Estimated by a model fitted to DFT

{"formula": "Fe(100) [Im-3m]/Cu(111) [Fm-3m] stack", "xc": "ML-predicted r²SCAN+rVV10", "work of separation [J/m2]": 3.18}
{"formula": "Al(001) on NaF(001) (rock salt structure)", "xc": "ML-predicted r²SCAN+rVV10", "remark": "this method failed a lab check: a work of adhesion's change between two substrates", "work of separation [J/m2]": 0.28}
{"formula": "Cmcm NbB(111) on R-3m CuRhO2(10-14)", "xc": "ML-predicted r²SCAN+rVV10", "remark": "this method failed a lab check: work of separation", "work of separation [J/m2]": 3.58}
{"formula": "ZnS(10-10) [P6_3mc] [4H polytype]/RbLaO2(0001) [R-3m] stack", "xc": "ML-predicted r²SCAN+rVV10", "work of separation [J/m2]": 0.28}